Output of a DFT surrogate for real and hypothetical materials (not calculations)

crystal; symmetry; case; functional; remark; transition level above valence band (+1/0) [eV]
monoclinic Sr2BiScO6; P21/c; substitutional zirconium on the scandium site; ML-HSE06 hybrid DFT; further charges may be stable; 3.3
monoclinic MgZn2S3; Cc; sulfur antisite on the magnesium site; ML-r²SCAN with HSE06 band edges; further charges may be stable; 0.9
monoclinic zirconium tungstate (ZrW2O8); C2/m; hydrogen interstitial; ML-r²SCAN+rVV10 with HSE06 band edges; further charges may be stable; 3.8
orthorhombic Zn2VN3; Cmc21; substitutional silicon on the nitrogen site; ML-r²SCAN with HSE06 band edges; further charges may be stable; 1.4
tetragonal magnesium silicon nitride (MgSiN2); I-42d; nitrogen antisite on the silicon site; ML-r²SCAN with HSE06 band edges; further charges may be stable; 2.3
tetragonal NaZnP; P4/nmm; substitutional neodymium on the sodium site; ML-r²SCAN with HSE06 band edges; "further charges may be stable; 4f levels left out"; 1.6
monoclinic Ac2Ge2O7; P21/m; substitutional tantalum on the actinium site; ML-r²SCAN with HSE06 band edges; further charges may be stable; 3.8
rhombohedral BaBi2Lu2O7; R32; oxygen vacancy; ML-r²SCAN with HSE06 band edges; further charges may be stable; 2.3
rhombohedral LaSc(BH4)6; R32; scandium vacancy; ML-DD-RSH-CAM; further charges may be stable; 2.9
monoclinic SnSi2O6; C2/c; substitutional nitrogen on the oxygen site; ML-r²SCAN with HSE06 band edges; further charges may be stable; 1.0
tetragonal Ag2BeSnSe4; I-4; substitutional strontium on the silver site; ML-r²SCAN+rVV10 with HSE06 band edges; further charges may be stable; 1.4
Y3TaV2O12; P3m1; Ta on Y's site; ML-HSE06 hybrid DFT; further charges may be stable; 3.8
rhombohedral bismuth indate (BiInO3); R3c; substitutional nitrogen on the oxygen site; ML-r²SCAN with HSE06 band edges; further charges may be stable; 1.0
Sc2WO6; P2/c; W on Sc's site; ML-HSE06 hybrid DFT; further charges may be stable; 3.9
tetragonal K2MgH4; I4/mmm; substitutional aluminum on the magnesium site; ML-HSE06 hybrid DFT; further charges may be stable; 4.0
rhombohedral lanthana (La2O3); R-3c; oxygen interstitial; ML-r²SCAN with HSE06 band edges; further charges may be stable; 0.6
orthorhombic Li6NCl3; Ibca; chlorine vacancy; ML-HSE06 hybrid DFT; further charges may be stable; 2.4
triclinic CeSi3O8; P-1; oxygen interstitial; ML-r²SCAN with HSE06 band edges; further charges may be stable; 1.3
monoclinic ordered Mg0.5Cd0.5Te0.75Se0.25; C2; substitutional indium on the cadmium site; ML-DD-RSH-CAM; further charges may be stable; 2.5
orthorhombic CsCuS2; Cmcm; substitutional nickel on the sulfur site; ML-r²SCAN+rVV10 with HSE06 band edges; further charges may be stable; 0.6
Ca2Si; Pnma; Hf on Si's site; ML-HSE06 hybrid DFT; further charges may be stable; 0.3
tetragonal SrLa2Al2O7; I4/mmm; lanthanum antisite on the strontium site; ML-HSE06 hybrid DFT; further charges may be stable; 4.4
BGO (bismuth germanate); -; substitutional tin on the bismuth site; ML-r²SCAN with HSE06 band edges; further charges may be stable; 2.2